# Learned estimates of DFT results

crystal; symmetry; functional; me* [m_0]
monoclinic SnN₂Cl₃F₅; Cm; ML-r2SCAN; 4.0
Ca5Sb2Se2; F222; ML-r2SCAN+rVV10; 0.69
monoclinic C₅H₄Cl₂Se₄; P2₁/c; ML-r2SCAN+rVV10; 2.20
triclinic C₁₃H₁₀N₂O₈; P1̄; ML-r2SCAN+rVV10; 7.7
monoclinic Rb₂NaBS₃; Cm; ML-r2SCAN; 1.72
monoclinic CaGeI₄; C2/m; ML-r2SCAN+rVV10; 0.46
LiMg2InTe4; I-42m; ML-r2SCAN+rVV10; 0.34
hexagonal K₃Pr(PO₄)₂; P6̄m2; ML-r2SCAN; 0.68
KLi3S2; P-3m1; ML-r2SCAN; 0.46
orthorhombic CsSmHgTe₃; Cmcm; ML-r2SCAN+rVV10; 0.35
rhombohedral AgY(SeO₄)₂; R3̄; ML-r2SCAN; 0.51
monoclinic CsInGe₂O₆; C2/c; ML-r2SCAN; 0.34